Task: estimate the ML-r2SCAN+rVV10 result for amorphous Ge24Se48Si28 (remark: a learned potential made the glass).
Answer: Young's modulus 27.5 GPa

Q: What does ML-r2SCAN meta-GGA give for the Ho2S4Zn(105) surface (space group #62) (remark: 4f levels left out)?
A: The ionization energy is 6.16 eV.